Estimates for ideal, clean interfaces

TiRe(110)/Al(111) stack by ML-estimated r²SCAN+rVV10 → work of separation 4.41 J/m^2
TbMg(111)/NbIr3(111) stack by ML-estimated r²SCAN+rVV10 → work of separation 3.68 J/m^2
I4/mcm W5Si3(100) on P21/m MoTe2(001) by ML-estimated r²SCAN+rVV10 → work of separation 1.22 J/m^2
Ni3Sn4(001)/TaRu(110) stack by ML-estimated r²SCAN+rVV10 → work of separation 3.33 J/m^2
Cr3Si(110)/Sc3InN(110) stack by ML-estimated r²SCAN+rVV10 → work of separation 3.9 J/m^2
CuAl(11-2)/Hf3AlN(010) stack by ML-estimated r²SCAN+rVV10 → work of separation 3.89 J/m^2
P63/mmc Ti2InN(0001) on Pm-3m KTaO3(110) by ML-estimated r²SCAN+rVV10 (remark: this method failed a lab check: work of separation) → work of separation 2.43 J/m^2
Pnma Ru2Si(100) on I-4 Zr3Te(101) by ML-estimated r²SCAN+rVV10 → work of separation 4.17 J/m^2